Properties predicted by machine learning for known or invented materials.

Q: What does ML-HSE give for glassy Ge₇₅Ga₁₃S₁₂ (remark: a learned potential made the glass)?
A: The estimated Eg excluding tail states is 1.7 eV.